Approximate values: calculated results with some random noise added.

Using approximate HSE06 hybrid DFT, we find that the complex binding energy for Fermi energy at mid-gap (positive if bound) for a magnesium–nitrogen defect pair (MgIn–NO) in bixbyite In2O3 is about 1.90 eV.
The complex binding energy for Zr(Ga)^{1+} + V(O)^{2+} -> (Zr(Ga)-V(O))^{3+} (positive if bound) that approximate HSE06 hybrid DFT assigns to a zirconium–vacancy defect pair (ZrGa–VO) in beta-Ga2O3 (C2/m, No. 12) (remark: Zr_Ga–v_O(+3) has rearranged away from the named sites) is -0.62 eV.
Going by approximate HSE06 hybrid DFT, the complex binding energy for B(Ga)^{0} + V(Ga)^{1+} -> (B(Ga)-V(Ga))^{1+} (positive if bound) for a boron–vacancy defect pair (BGa–VGa) in GaN (remark: B_Ga–v_Ga can rearrange into a lower defect) should be 0.43 eV.
We consider an aluminum–yttrium defect pair (AlHf–YHf) in ordered Hf0.5Zr0.5O2 (Pc, No. 7, modeled as an ordered alloy) (remark: the host may rearrange around Al_Hf–Y_Hf(0)), for which the approximate r2SCAN meta-GGA complex binding energy for Al(Hf)^{0} + Y(Hf)^{0} -> (Al(Hf)-Y(Hf))^{0} (positive if bound) is 1.2 eV.
Property: complex binding energy for Ti(Mg)^{2+} + V(Mg)^{1-} -> (Ti(Mg)-V(Mg))^{1+} (positive if bound); system: a titanium–vacancy defect pair (TiMg–VMg) in MgO; approximate r2SCAN meta-GGA value: about 1.13 eV.
For Hf on Zr's site next to Sc on Zr's site in monoclinic ZrO2 (P21/c), the complex binding energy for Hf(Zr)^{0} + Sc(Zr)^{1-} -> (Hf(Zr)-Sc(Zr))^{1-} (positive if bound) at the approximate HSE06 hybrid DFT level of theory is -0.13 eV.
Within approximate HSE06 hybrid DFT, the complex binding energy for Lu(Hf)^{0} + Mg(Hf)^{1+} -> (Lu(Hf)-Mg(Hf))^{1+} (positive if bound) for Lu on Hf's site next to Mg on Hf's site in monoclinic HfO2 (P21/c) (remark: the host may rearrange around Lu_Hf–Mg_Hf(+1); the host may rearrange around Mg_Hf(+1)) comes to about 0.2 eV.
When P on Si's site next to interstitial O in zinc-blende SiGe (F-43m, an ordered alloy) (remark: P_Si–O_i(+1) can rearrange into a lower defect; P_Si(+1) can rearrange into a lower defect) is treated with approximate HSE06 hybrid DFT, the complex binding energy for Fermi energy at the valence band edge (positive if bound) is 0.47 eV.
Note on a hydrogen–oxygen defect pair (H(i)–O(i)) in C-type Y2O3: complex binding energy for H(i)^{1+} + O(i)^{1+} -> (H(i)-O(i))^{2+} (positive if bound) with approximate r2SCAN meta-GGA is -0.37 eV.
